{"compound": "Ba2SrY2Cu2PtO10", "space_group": "C2/m, No. 12", "method": "ML-r²SCAN+U", "estimated band gap [eV]": 1.9}
{"compound": "Cd2ZnTe3", "space_group": "Cc, No. 9", "system": "N_{Te}", "method": "ML-r²SCAN+rVV10 with HSE06 band edges", "remark": "further charges may be stable", "(0/-) CTL above the VBM [eV]": 0.0}